Machine-learning estimates, not calculations

I4/mmm NbGa3(001) on P63/mmc LiNbO2(0001); estimated r²SCAN+rVV10 (remark: this method failed a lab check: work of separation); W_sep: 0.84 J/m2
monoclinic Ba2Bi2O5 (011) covered by B2 VTc (110); estimated r²SCAN+rVV10 (remark: this method failed a lab check: work of separation); W_sep: 1.83 J/m2
P-3m1 ZrTe2(0001) on Cmcm TiSi2(021); estimated r²SCAN+rVV10; W_sep: 0.46 J/m2
bcc Na (100) covered by trigonal ZrTe2 (0001); estimated r²SCAN+rVV10; W_sep: 0.89 J/m2
Pm-3m TbHg(100) on Fm-3m HoTe(100); estimated r²SCAN+rVV10; W_sep: 1.48 J/m2
PbFCl-type NdSF (001) covered by TiSi2 (001) [Cmcm]; estimated r²SCAN+rVV10 (remark: this method failed a lab check: work of separation); W_sep: 0.95 J/m2
fcc Pt (100) covered by face-centered cubic Ag (110); estimated r²SCAN+rVV10; W_sep: 3.33 J/m2
tetragonal Nb3Si (100) covered by cubic Sc3InN (100); estimated r²SCAN+rVV10; W_sep: 2.94 J/m2
bcc Na (111) covered by fcc Pt (111); estimated r²SCAN+rVV10; W_sep: 2.19 J/m2
cubic SrHg (111) covered by orthorhombic TiSi (001); estimated r²SCAN+rVV10; W_sep: 1.61 J/m2
hexagonal MoC (10-10) covered by monoclinic TaSb2 (20-1); estimated r²SCAN+rVV10; W_sep: 2 J/m2
I4/mmm Ba2ZnN2(101) on Pnma LaAsTe(101); estimated r²SCAN+rVV10; W_sep: 1.17 J/m2